ML-DFT (r2SCAN) gives Ni3Ag16Pt3 intermetallic in #12 an interband ε2 (2 eV) of 14.3.

ML-DFT (r2SCAN) gives Ba4Sr4AlAg2 intermetallic in #12 an interband ε2 (2 eV) of 7.8.

ML-DFT (r2SCAN) gives ErNi4As2 (erbium nickel arsenide) in #136 an interband ε2 (2 eV) of 13.8.

ML-DFT (r2SCAN) gives SrMgIn intermetallic in #74 an interband ε2 (2 eV) of 11.7.

ML-DFT (r2SCAN) predicts that Mn4Cu2Al intermetallic in #166 has an interband ε2 (2 eV) of 16.1.

ML-DFT (r2SCAN) gives ZnTaPt2 intermetallic in #123 an interband ε2 (2 eV) of 22.3.

ML-DFT (r2SCAN) predicts that Y3Mg2Ir2PdAg in Amm2 has an interband ε2 (2 eV) of 18.6.

ML-DFT (r2SCAN) predicts that Sr2Ni3Sn4Si in P-4m2 has an interband ε2 (2 eV) of 12.8.

ML-DFT (r2SCAN) gives ScRuNi4 in F-43m an interband ε2 (2 eV) of 26.0.

ML-DFT (r2SCAN) predicts that Co3Ge in I4/mmm has an interband ε2 (2 eV) of 20.4.

ML-DFT (r2SCAN) gives Ca3In4Cu2Pd3Au2 in #160 an interband ε2 (2 eV) of 7.4.

ML-DFT (r2SCAN) gives NdB4 in P4/mbm an interband ε2 (2 eV) of 8.7.

ML-DFT (r2SCAN) gives Y11In2Ge10 (yttrium indium germanide) in #193 an interband ε2 (2 eV) of 19.4.

ML-DFT (r2SCAN) gives BaY2Ga9 intermetallic in #123 an interband ε2 (2 eV) of 28.2.

ML-r2SCAN+rVV10 predicts that Ag2AuSiTe4 in #121 has an interband ε2 (2 eV) of 3.66.

ML-DFT (r2SCAN) predicts that S3Rh4Pb13 in #223 has an interband ε2 (2 eV) of 23.6.

ML-DFT (r2SCAN) gives Y3HoRe9B28W3 in R3m an interband ε2 (2 eV) of 17.6.

ML-DFT (r2SCAN) gives Ba3Zn5 intermetallic in #194 an interband ε2 (2 eV) of 11.6.

ML-DFT (r2SCAN) predicts that GeV4Te4S4 in #216 has an interband ε2 (2 eV) of 8.1.

ML-DFT (r2SCAN) gives Ba3Pb4Ge2 in P-3m1 an interband ε2 (2 eV) of 21.2.

ML-DFT (r2SCAN) predicts that Sc5Zn4Ir4 in I4/m has an interband ε2 (2 eV) of 20.8.

ML-DFT (r2SCAN) predicts that Zn5Ga7Ni17O2 (zinc gallium nickel oxide) in #166 has an interband ε2 (2 eV) of 12.7.

ML-DFT (r2SCAN) predicts that LaRhCuSi2 in I-4m2 has an interband ε2 (2 eV) of 10.3.

ML-DFT (r2SCAN) predicts that W2PdNi3 intermetallic in #25 has an interband ε2 (2 eV) of 28.2.

ML-DFT (r2SCAN) gives AgPd5 intermetallic in #20 an interband ε2 (2 eV) of 17.2.

ML-DFT (r2SCAN) gives In3LaMg2 intermetallic in #123 an interband ε2 (2 eV) of 21.1.

ML-DFT (r2SCAN) gives Lu5Ta8Si4Sn2Ge in #38 an interband ε2 (2 eV) of 20.3.

ML-DFT (r2SCAN) gives Tm8TaSi8Ni7 in #65 an interband ε2 (2 eV) of 18.5.

ML-DFT (r2SCAN) predicts that Mg2MnY intermetallic in #123 has an interband ε2 (2 eV) of 14.5.

ML-DFT (r2SCAN) predicts that YAgZnIn intermetallic in #216 has an interband ε2 (2 eV) of 27.9.

ML-DFT (r2SCAN) predicts that AgDyGe (silver dysprosium germanide) in #189 has an interband ε2 (2 eV) of 18.7.

ML-DFT (r2SCAN) gives Ac3HfGa4 intermetallic in #123 an interband ε2 (2 eV) of 26.3.